Surrogate-model predictions

When trigonal GeO$_{2}$(10$\bar{1}$0) on a rhombohedral NaScO$_{2}$(0001) substrate is calculated with ML-estimated r2SCAN+rVV10, the work of separation is 1.3 J/m².

We ran ML-estimated r2SCAN+rVV10 on hexagonal TiB$_{2}$(10$\bar{1}$1) on a cubic Fe(111) substrate and found that its work of separation is 3.8 J/m².

When monoclinic Y$_{2}$Si$_{2}$O$_{7}$(110) on an α-SrUO$_{4}$(01$\bar{1}$2) substrate is calculated with ML-estimated r2SCAN+rVV10, the work of separation is 1.2 J/m².

We ran ML-estimated r2SCAN+rVV10 on orthorhombic W$_{2}$C(111) on a WC-type ZrTe(10$\bar{1}$0) substrate and found that its work of separation is 1.7 J/m².

When orthorhombic Ba$_{2}$PdF$_{6}$(100) on a cubic CaSe(100) substrate is calculated with ML-estimated r2SCAN+rVV10, the work of separation is 1.2 J/m².

When tetragonal TaAs(001) on a cubic HfRu(110) substrate is calculated with ML-estimated r2SCAN+rVV10, the work of separation is 4.1 J/m².

When rhombohedral RbLuO$_{2}$(10$\bar{1}$4) on a monoclinic Cu$_{2}$GeS$_{3}$(010) substrate is calculated with ML-estimated r2SCAN+rVV10, the work of separation is 0.8 J/m².

We ran ML-estimated r2SCAN+rVV10 on P63/mmc Tb(0001) on P6/mmm ScB2(0001) and found that its work of separation is 4.3 J/m².